{"formula": "Hf2 O24 Sn9 Zr1", "sg": "Immm", "xc": "ML-r²SCAN shifted to the HSE06 gap", "E_onset (direct absorption, α = 1/μm) [eV]": 4.3}
{"formula": "BiHf2TaO8", "sg": "C2/m", "xc": "ML-r²SCAN shifted to the HSE06 gap", "E_onset (direct absorption, α = 1/μm) [eV]": 4.4}